Machine-learning estimates, not calculations

Formula	Theory	Remark	Result
BaF2(110) (Fm-3m) with a RuAl(110) (Pm-3m) overlayer	ML-r²SCAN+rVV10	this method failed a lab check: work of separation	ideal work of separation (W_sep) 0.67 J/m2
film of Os(0001) on Cu2O(111)	ML-r²SCAN+rVV10	this method failed a lab check: a work of adhesion's change between two substrates	separation work 2.73 J/m2
YAg(111) (Pm-3m) with a Mg(0001) (P6_3/mmc) overlayer	ML-r²SCAN+rVV10	-	ideal work of separation (W_sep) 1.79 J/m2
RbLaO2(0001) (R-3m) with a ZnS(111)B (F-43m) overlayer	ML-r²SCAN+rVV10	-	ideal work of separation (W_sep) 0.41 J/m2
SiS2(010) (Ibam) with a Cs2S3(010) (Cmc2_1) overlayer	ML-r²SCAN+rVV10	-	ideal work of separation (W_sep) 0.18 J/m2
film of Ba(110) on YB6(111)	ML-r²SCAN+rVV10	this method has passed no lab check, and failed one on pairs that react	separation work 1.33 J/m2
TaP(001) (I4_1md) with a Sn(110) (I4_1/amd) overlayer	ML-r²SCAN+rVV10	-	ideal work of separation (W_sep) 3.22 J/m2
Fm-3m ThN(111) on Cmcm TiSi2(010)	ML-r²SCAN+rVV10	-	ideal work of separation (W_sep) 3.35 J/m2
Li(111) (Im-3m) with a ScPt3(111) (Pm-3m) overlayer	ML-r²SCAN+rVV10	-	ideal work of separation (W_sep) 2.61 J/m2
Ta3N5(001) (Cmcm) with an AgCoO2(0001) (P6_3/mmc) overlayer	ML-r²SCAN+rVV10	-	ideal work of separation (W_sep) 1.85 J/m2
Mg(10-10) (P6_3/mmc) with an Ir(111) (Fm-3m) overlayer	ML-r²SCAN+rVV10	-	ideal work of separation (W_sep) 3.45 J/m2
KTbS2(10-14) (R-3m) with a CuAlTe2(110) (I-42d) overlayer	ML-r²SCAN+rVV10	-	ideal work of separation (W_sep) 0.53 J/m2
Fm-3m Cu(111) on Cmc21 Gd3GaO6(110)	ML-r²SCAN+rVV10	this method failed a lab check: work of separation	ideal work of separation (W_sep) 0.96 J/m2
BeS(100) (F-43m) with a CaGeN2(001) (I-42d) overlayer	ML-r²SCAN+rVV10	-	ideal work of separation (W_sep) 1.93 J/m2
Pm-3m HoHg(111) on P63/mmc Ta3AlC2(0001)	ML-r²SCAN+rVV10	-	ideal work of separation (W_sep) 3.36 J/m2
GaN(0001)B (P6_3mc) with a Ni5Ge3(110) (C2) overlayer	ML-r²SCAN+rVV10	this method failed a lab check: work of separation	ideal work of separation (W_sep) 3.29 J/m2
Fm-3m HoS(100) on Fd-3m Si(111)	ML-r²SCAN+rVV10	this method failed a lab check: work of separation	ideal work of separation (W_sep) 1.64 J/m2
Ni3C(01-12) (R-3c) with a Ta5Si3(110) (I4/mcm) overlayer	ML-r²SCAN+rVV10	-	ideal work of separation (W_sep) 4.88 J/m2
Mo3Ge(111) (Pm-3n) with an Ag2F(01-11) (P-3m1) overlayer	ML-r²SCAN+rVV10	-	ideal work of separation (W_sep) 2.78 J/m2
Pnma Mg2SiO4(100) on R-3m CuRhO2(01-12)	ML-r²SCAN+rVV10	-	ideal work of separation (W_sep) 1.55 J/m2
BaNb4O6(001) (P4/mmm) with an YP(100) (Fm-3m) overlayer	ML-r²SCAN+rVV10	-	ideal work of separation (W_sep) 1.71 J/m2
Ta(110) on ZnWO4(010) (wolframite structure)	ML-r²SCAN+rVV10	this method failed a lab check: a work of adhesion's change between two substrates	separation work 2.17 J/m2
Fm-3m Al(100) on P42/ncm AuBr(001)	ML-r²SCAN+rVV10	this method failed a lab check: work of separation	ideal work of separation (W_sep) 0.32 J/m2
LaP(100) (Fm-3m) with a BAs(100) (F-43m) overlayer	ML-r²SCAN+rVV10	-	ideal work of separation (W_sep) 1.25 J/m2